Within ML-r2SCAN+rVV10, a bilayer of GaTe (remark: this method failed a lab check) is found to have a work of separation of 0.232 J/m².